Compound & Method & Remark & Result \\
\hline
β-Al0.75In0.25GaO3/β-Al1.25Ga0.75O3 on β-Ga2O3(−201) & an ML model of a dielectric-dependent hybrid+SOC & this method failed a lab check & conduction band offset E_c(β-Al1.25Ga0.75O3) − E_c(β-Al0.75In0.25GaO3) 0.49 eV \\
YScO3–BiAl0.25Sc0.75O3 heterointerface, coherently strained to (001)-oriented LaInO3 & an ML model of a dielectric-dependent hybrid+SOC & this method failed a lab check & conduction band offset E_c(BiAl0.25Sc0.75O3) − E_c(YScO3) -2.23 eV \\
SrSn0.75Ti0.25O3/CaHfO3 on KNbO3(001) & an ML model of a dielectric-dependent hybrid+SOC & this method failed a lab check & conduction band offset E_c(CaHfO3) − E_c(SrSn0.75Ti0.25O3) 1.49 eV \\
BiGaO3–LaAl0.5Y0.5O3 heterointerface, coherently strained to (001)-oriented SrTiO3 & an ML model of a dielectric-dependent hybrid+SOC & this method failed a lab check & conduction band offset E_c(LaAl0.5Y0.5O3) − E_c(BiGaO3) 2.58 eV \\
NaSbO3–Ba0.5Sr0.5Hf0.25Ti0.75O3 heterointerface, coherently strained to (001)-oriented Sr0.5Pb0.5TiO3 & an ML model of a dielectric-dependent hybrid+SOC & this method failed a lab check & conduction band offset E_c(Ba0.5Sr0.5Hf0.25Ti0.75O3) − E_c(NaSbO3) 1.25 eV \\
β-In0.25Ga1.75O3–β-Al1.25Ga0.75O3 heterointerface, coherently strained to (010)-oriented β-AlGaO3 & an ML model of a dielectric-dependent hybrid+SOC & this method failed a lab check & conduction band offset E_c(β-Al1.25Ga0.75O3) − E_c(β-In0.25Ga1.75O3) 1.68 eV \\
K0.5Na0.5TaO3/YGaO3 on SrTiO3(001) & an ML model of a dielectric-dependent hybrid+SOC & this method failed a lab check & conduction band offset E_c(YGaO3) − E_c(K0.5Na0.5TaO3) 2.00 eV \\
PbHf0.75Ti0.25O3–BaZr0.5Hf0.5O3 heterointerface, coherently strained to (001)-oriented PbSn0.5Ti0.5O3 & an ML model of a dielectric-dependent hybrid+SOC & this method failed a lab check & conduction band offset E_c(BaZr0.5Hf0.5O3) − E_c(PbHf0.75Ti0.25O3) 1.05 eV \\